Surrogate-model predictions

Q: What does ML-r2SCAN+rVV10 give for VIr3 (110) [Pm-3m] on V3Si (110) [Pm-3n]?
A: The work of separation per unit area is 7.01 J/m2.

Q: What does ML-r2SCAN+rVV10 give for Pm-3m TmTl(111) on P63/mmc Na3Sb(10-10) (remark: this method failed a lab check: work of separation)?
A: The work of separation per unit area is 0.99 J/m2.